Predictions of a model fitted to DFT (not calculations):

ML-r2SCAN gives tetragonal La2Ir2Sn2P3 (space group I-4m2) a reflectance dip wavelength of 535 nm.
ML-r2SCAN predicts that Ir2Al3 (space group I4/mmm) has a reflectance dip wavelength of 533 nm.